Surrogate-model predictions

| formula | symmetry | system | method | result |
|---|---|---|---|---|
| α-Al2O3 | - | 1NN complex of interstitial Fe with Zr at a site normally held by Al | estimated HSE06 | binding energy (positive if they attract) (Zr_Al(+1) + Fe_i(+1) → Zr_Al–Fe_i(+2)) -0.17 eV |
| monoclinic ZrO2 | - | Sn on Zr's site next to interstitial N | estimated HSE06 | E_B (neutral) 0.21 eV |
| InGaZnO4 | P2/m | complex of As substituting for Ga and the Re_In substitutional defect at nearest-neighbour separation, an ordered alloy | ML-HSE06 | complex binding energy, As_Ga(+1) + Re_In(+1) → As_Ga–Re_In(+2) 0.06 eV |
| polar orthorhombic HfO2 | - | Mn replacing a Hf atom paired with a Co atom at an interstitial site | estimated HSE06 | energy gain upon Mn_Hf(-2) + Co_i(0) → Mn_Hf–Co_i(-2) 0.96 eV |
| diamond cubic Si | Fd-3m | Si monovacancy directly beside the Al-on-Si substitution | surrogate HSE06 | reaction energy gain for Al_Si(-1) + v_Si(-1) → Al_Si–v_Si(-2) 0.83 eV |
| β-Ga2O3 | - | interstitial Cr next to a vacancy on the O sublattice | ML-HSE06 | binding energy associated with v_O(0) + Cr_i(0) → v_O–Cr_i(0) 0.75 eV |
| 4H-SiC | - | nearest-neighbour pair of a single O atom replacing Si and Li at an interstitial site | surrogate HSE06 | charge-neutral pair binding energy 2.54 eV |
| HfZrO4 | Pc | Ga_Hf-La_Hf pair, an ordered alloy | estimated HSE06 | binding energy for Ga_Hf(+1) + La_Hf(+1) → Ga_Hf–La_Hf(+2) 1.06 eV |
| wurtzite GaN | P63mc | complex of Cu occupying one Ga site and a single F atom replacing N at nearest-neighbour separation | ML-HSE06 | defect-pair binding energy for Cu_Ga(-1) + F_N(+2) → Cu_Ga–F_N(+1) 1.78 eV |